Estimates, from a fitted model

Columns: ML-estimated band gap [eV]; ML-estimated volume modulus [gigapascals]
TiAs2H4O9 is 3.8 43.2
Rb2SiSe3 is 2.7 15.9
Cs4CuSb2Br0.3Cl11.7 (space group C2/m) is 1.2 15.9
BCsMgO<sub>3</sub> is 6.0 51
Rb2La2Sb2S9 is 2.3 24.6
GaGe<sub>2</sub>O<sub>7</sub>Rb<sub>3</sub> is 4.7 51
BaClBr (space group Pnma) is 6.9 31.4
Na<sub>0.15</sub>Li<sub>0.85</sub>Cl is 8.7 31.7